Read every value below as a machine-learned estimate of what the stated method would give, not as a calculation or measurement. Some random noise has been added.

Estimated segregation energy for Sn on the Si sublattice sitting between the Fe3Si (D03) film and the SiGe(110) surface (remark: an idealized interface) (estimated r2SCAN): -0.5 eV.
The estimated r2SCAN value of the segregation energy (dopant energy at the best interface site minus that inside the semiconductor) for interstitial Pt where Na meets Si(110) (remark: an idealized interface) is about -2.3 eV.
In estimated r2SCAN, the solute segregation energy (energy with the dopant at its preferred interface site less that with it in the semiconductor) associated with a substitutional P atom sitting between the NbSi2 film and the SiGe(001) surface (remark: an idealized interface) is -1.11 eV.
For a substitutional B atom at the interface between Zr5Ge3 (Mn5Si3 type) and Ge(111) (remark: an idealized interface), the estimated r2SCAN interface segregation energy is about -0.1 eV.
The short answer is that the estimated r2SCAN bulk-to-interface segregation energy for N at an interstitial site in the interfacial region of NiSi (MnP type)/Ge(001) (remark: an idealized interface) is -1.6 eV.
For reference, the estimated r2SCAN segregation energy for the Ni interstitial at the Si(111) face beneath a layer of Ir2Si (remark: an idealized interface) is -1.4 eV.
Applied to Sb at a site normally held by Ge at the interface of Ge(001) with an overlayer of Re (remark: an idealized interface), estimated r2SCAN gives the interface segregation energy as -1.13 eV.
If estimated r2SCAN is used for Os on Ge(110) with an extra vanadium atom between lattice sites at the interface (remark: an idealized interface), the resulting best-site segregation energy (interface minus semiconductor interior) is -3.4 eV.
According to estimated r2SCAN, the segregation energy per dopant atom for the Ti5Si3/SiGe(001) interface with the Ga_Si substitutional defect (remark: an idealized interface) equals -0.5 eV.
Our estimated r2SCAN estimate of the best-site segregation energy (interface minus semiconductor interior) for the S_i defect at the boundary between Si(111) and a film of Yb3Ge5 (AlB2 type with ordered vacancies) (remark: an idealized interface) is about -1.4 eV.
For the C interstitial in the interfacial region of La2Ni3 (relaxed from COD 1540869)/Si(001) (remark: an idealized interface), the estimated r2SCAN best-site segregation energy (interface minus semiconductor interior) is -3.20 eV.
If you need the bulk-to-interface transfer energy (dopant energy at the best interface site minus that in the semiconductor) for a single Al interstitial at an interface site in the amorphous Al2Hf2O7/Si(001) stack (remark: an idealized interface; a learned potential made the glass), estimated r2SCAN gives -3.4 eV.
Note on a single Li interstitial at the Si(001) face beneath a layer of ZrCr2 (relaxed from COD 1524738) (remark: an idealized interface): segregation energy (best interface site versus semiconductor bulk, negative values favour pile-up) with estimated r2SCAN is -1.1 eV.
Note on the F interstitial in the interfacial region of amorphous Ti0.8Si0.2O2/SiGe(001) (remark: an idealized interface; a learned potential made the glass): interface segregation energy with estimated r2SCAN is -1.5 eV.
